Estimates for ideal, clean interfaces

sodium fluoride (100) (Fm-3m) on ceria(111) (Fm-3m)
functional: surrogate r2SCAN+rVV10
interface separation energy: 0.6 J/m2

I4/mmm Ca4Bi2O(001) on Pm-3m CsPbF3(110)
functional: surrogate r2SCAN+rVV10
interface separation energy: 0.6 J/m2

Os(0001) on AlN(10−10) (wurtzite structure)
functional: surrogate r2SCAN+rVV10
remark: this method failed its lab check
work of interfacial separation per unit area: 3 J/m2

Hf3Si2(110) (P4/mbm) on Cu6Sn5(100) (C2/c)
functional: surrogate r2SCAN+rVV10
interface separation energy: 3.5 J/m2

platinum manganese (110) (P4/mmm) on ZrMo2(111) (Fd-3m)
functional: surrogate r2SCAN+rVV10
interface separation energy: 4.4 J/m2

molybdenum disilicide (101) (I4/mmm) on strontium zirconate (100) (Pm-3m)
functional: surrogate r2SCAN+rVV10
remark: this method failed a lab check: work of separation
interface separation energy: 1.8 J/m2

Y4C5(010) (Pbam) on indium(110) (I4/mmm)
functional: surrogate r2SCAN+rVV10
interface separation energy: 1.7 J/m2

Ti5Te4(110) (I4/m) on molybdenum dioxide (10-1) (P21/c)
functional: surrogate r2SCAN+rVV10
interface separation energy: 1.1 J/m2

tantalum nitride (100) (Fm-3m) on Cs2P3(111) (Fmmm)
functional: surrogate r2SCAN+rVV10
remark: this method failed a lab check: work of separation
interface separation energy: 0.7 J/m2

TbMg(100) (Pm-3m) on zinc metavanadate (201) (C2/m)
functional: surrogate r2SCAN+rVV10
remark: this method failed a lab check: work of separation
interface separation energy: 3.7 J/m2

tantalum monoboride (111) (Cmcm) on trichromium silicide (100) (Pm-3n)
functional: surrogate r2SCAN+rVV10
interface separation energy: 4.8 J/m2

Pd(001) on NbSi2(11−21) (C40 structure)
functional: surrogate r2SCAN+rVV10
remark: this method has passed no lab check, and failed one on pairs that react
work of interfacial separation per unit area: 4.3 J/m2

lithium cobalt oxide (10-14) (R-3m) on tin dioxide (101) (P42/mnm)
functional: surrogate r2SCAN+rVV10
interface separation energy: 1.5 J/m2

scandium monogermanide (001) (Cmcm) on Ti9Se2(010) (Pbam)
functional: surrogate r2SCAN+rVV10
interface separation energy: 1.8 J/m2

copper(001) in contact with WSi-terminated pentatungsten trisilicide (110)
functional: surrogate r2SCAN+rVV10
remark: this method has passed no lab check, and failed one on pairs that react
work of interfacial separation per unit area: 3.9 J/m2

B13C2(0001) (R-3m) on LaPt2(111) (Fd-3m)
functional: surrogate r2SCAN+rVV10
interface separation energy: 4.2 J/m2

cobalt monoboride (001) (Pnma) on holmium(0001) (P63/mmc)
functional: surrogate r2SCAN+rVV10
interface separation energy: 4.1 J/m2

SrIn2P2(10-10) (P63/mmc) on copper indium diselenide (110) (I-42d)
functional: surrogate r2SCAN+rVV10
interface separation energy: 0.5 J/m2

LaMg3(110) (Fm-3m) on FeNi(100) (P4/mmm)
functional: surrogate r2SCAN+rVV10
interface separation energy: 3 J/m2

Fd-3m HfMo2(110) on F-43m AlP(110)
functional: surrogate r2SCAN+rVV10
remark: this method failed a lab check: work of separation
interface separation energy: 3.5 J/m2

P42/mcm AgTaF6(001) on Cmcm CsCuO(100)
functional: surrogate r2SCAN+rVV10
interface separation energy: 1.1 J/m2

palladium(100) (Fm-3m) on strontium stannate (010) (Pnma)
functional: surrogate r2SCAN+rVV10
remark: this method failed a lab check: work of separation
interface separation energy: 1.8 J/m2

zinc gallium selenide (001) (I-4) on copper cadmium tin sulfide (001) (I-42m)
functional: surrogate r2SCAN+rVV10
interface separation energy: 0.9 J/m2

Ta5Ge3(110) (I4/mcm) on Mo5Ge3(110) (I4/mcm)
functional: surrogate r2SCAN+rVV10
interface separation energy: 4.7 J/m2